Rough figures, taken from calculations and perturbed at random.

[approximate HSE06 hybrid DFT] The E_bind for neutral defects (positive if bound) for Si on Sc's site next to Si on Sc's site in cubic Sc2O3 (Ia-3) is 1.10 eV.
Approximate r2SCAN meta-GGA predicts the E_seg per defect for the Cu Σ5(210) GB with C inserted into cavity 2 to be about -1.58 eV.
The approximate r2SCAN meta-GGA data give the dopant energy in bulk Al₀.₂₅Ga₀.₇₅As relative to bulk GaAs for Bi in place of As at the interface of Al0.25Ga0.75As on GaAs(001) (1.56×10¹⁴ per cm²) as about 0.14 eV.
For the conduction band step from HfZrO₄ to HfO₂ for Fm-3m HfO2(110) on P-1 HfZrO4(001) [baddeleyite (001)], the approximate r²SCAN+rVV10 with HSE06 band edges value is 0.20 eV.
Approximate r2SCAN meta-GGA | diffusion of Ir-site vanadium via Ir vacancies in iridium | E_bind of the vacancy-impurity complex (attractive if > 0) | about -0.2 eV
In approximate r2SCAN meta-GGA, the (0/2−) thermodynamic transition level above the valence band edge associated with an O_As-Hᵢ pair in aluminum arsenide (remark: the host may rearrange around O_As–H_i(-2); at or just beyond a band edge in HSE06) is 1.77 eV.
